ML-r2SCAN+U gives the (01-12) surface of GeMnF6 (space group R-3) (from the bulk band edges) an ionization potential of 8.43 eV.